Machine-learning estimates, not calculations

estimated r2SCAN+rVV10 gives trigonal Sb$_2$Te (0001) grown on L12 CuAu$_3$ (111) a work of separation of 1.09 J/m². estimated r2SCAN+rVV10 predicts that hexagonal Co (0001) grown on scheelite-type CaZnF$_4$ (001) (remark: this method failed a lab check: work of separation) has a work of separation of 0.59 J/m². estimated r2SCAN+rVV10 gives hexagonal CrSb (10$\bar{1}$0) grown on D03 Fe$_3$Si (110) a work of separation of 2.84 J/m². estimated r2SCAN+rVV10 gives cubic GeTe (100) grown on orthorhombic RuAs$_2$ (101) a work of separation of 1.67 J/m². estimated r2SCAN+rVV10 gives cubic V$_3$Sn (100) grown on M-LiTa$_3$O$_8$ (010) (remark: this method failed a lab check: work of separation) a work of separation of 2.14 J/m². estimated r2SCAN+rVV10 gives NiAl (110) deposited on Li$_2$SiO$_3$ (100) (remark: this method failed a lab check: a work of adhesion's change between two substrates) a work of separation of 0.55 J/m². estimated r2SCAN+rVV10 predicts that orthorhombic W$_2$C (101) grown on anti-ThCr2Si2-type Gd$_2$BiO$_2$ (101) has a work of separation of 2.6 J/m². estimated r2SCAN+rVV10 gives orthorhombic In$_4$Se$_3$ (010) grown on cubic PbS (100) a work of separation of 0.26 J/m². estimated r2SCAN+rVV10 predicts that cubic Ba$_3$SnO (100) grown on cubic ZrRh$_3$ (110) has a work of separation of 2.76 J/m². estimated r2SCAN+rVV10 predicts that cubic TaN (100) grown on defect chalcopyrite ZnAl$_2$Te$_4$ (100) (remark: this method failed a lab check: work of separation) has a work of separation of 0.53 J/m². estimated r2SCAN+rVV10 gives L21 Co$_2$FeAl (110) grown on tetragonal MnPd (110) a work of separation of 3.79 J/m². estimated r2SCAN+rVV10 predicts that hcp Os (10$\bar{1}$0) grown on trigonal BaSb$_2$O$_6$ (11$\bar{2}$0) (remark: this method failed a lab check: work of separation) has a work of separation of 2.09 J/m². estimated r2SCAN+rVV10 gives monoclinic Ni$_3$Sn$_4$ (100) grown on cubic MgS (100) (remark: this method failed a lab check: work of separation) a work of separation of 1.09 J/m². estimated r2SCAN+rVV10 gives C15 MgCu$_2$ (100) grown on B2 HoMg (100) a work of separation of 2.69 J/m². estimated r2SCAN+rVV10 predicts that cubic HfO$_2$ (110) grown on cubic Li$_2$S (110) has a work of separation of 0.98 J/m². estimated r2SCAN+rVV10 gives tetragonal W$_5$Si$_3$ (101) grown on tetragonal Ti$_5$Se$_4$ (100) a work of separation of 1.63 J/m².